Estimates, from a fitted model

For each compound: ML-estimated band gap energy [eV]; ML-estimated atomic volume [Å³]; ML-estimated bulk modulus [GPa]
KSmSiBi4Se10 0.8 27.9 35
KSm0.95Pr0.05Se2 2.9 29.9 37
SnTl₃AsS₄ 1.8 26.7 22
KSbCl₀.₈S₂F₇.₂ 4.0 18.29 16
tetragonal NaMg₀.₉₆Be₀.₀₄As [#129] 1.3 23.1 37
Cs₂B₂O₅ 5.0 18.36 28
Li₀.₇₇Cu₁.₂₃ZnSnS₄ 1.8 20.4 62
Cd₁.₃Zn₁.₇P₂ 1.0 19.85 69
La₃B₀.₉₅Bi₀.₀₅O₃S₃ 2.5 18.74 90
V₇Mn₂O₆ 0.36 10.65 170
cubic In₀.₉Ga₀.₁As [#216] 0.49 27.3 60
K₀.₂₅Rb₀.₇₅NaTe 2.6 36.1 18
SnS₀.₇₃Se₀.₂₇ 1.0 24.9 36
Sr4InAgSe6 2.2 27.4 46
DySe0.1S0.9F [P4/nmm] 2.7 16.58 110
CdSe0.9S0.1 1.7 27.6 54